Estimates, from a fitted model

ML-estimated band gap energy [eV]:
Be₀.₈₅Mg₀.₁₅S: 4.40
Cu₀.₇Zn₀.₃Cl₂: 2.57
Bi₄FCl₃S₄: 1.75
Tl₀.₇Cr₁.₃Se₂.₃: 0.71
CsPbBr2.5Cl0.5: 2.46
TiV0.04P0.96Br7O: 2.12
Na2In2Si0.92Sn0.08S6: 3.24
Eu₃.₈₅In₀.₁₅Br₆O: 2.70
BaY₂SnS₆: 1.83
Rb₀.₇₅Cs₀.₂₅F: 9.85
orthorhombic VHg₂AsO₃ (Pnma, #62): 1.85
CsErZnS₃: 3.33
Eu₀.₂SrBi₀.₈O₂Cl: 2.69
MgBi₂O₄: 2.84
Cu1.93Zn0.07O (Pn-3m): 2.35
K₂Tl₃In₃Cd₃Se₁₀: 1.85